Properties predicted by machine learning for real and hypothetical materials (not simulated directly).

Crystal, Space group, Method, Plasma frequency [eV]
Mg6Fe9Cu6Sn2, #160, ML-r²SCAN, 3.6
HgSb4As4S3, I-4m2, ML-r2SCAN+rVV10, 2.1
Cr3Te, I-4, ML-r²SCAN, 1.2
Zr5TiRu6, #65, ML-r²SCAN, 4.5
GaNi2Te6Os6Ru2, #156, ML-r²SCAN, 2.3
Zn12Sb2AsAu16, #75, ML-r²SCAN, 5.2
Hf2CoPdAu2Al2, #156, ML-r²SCAN, 2.8
Nb2NiRh2, #12, ML-r²SCAN, 3.8
MgZn4Ag7Sb4, Pna21, ML-r²SCAN, 3.5
Sc3In8, #12, ML-r²SCAN, 4.2
Mg4Al9Ag4, I4mm, ML-r²SCAN, 5.2
Y2CoGaAs, #123, ML-r2SCAN+rVV10, 3.4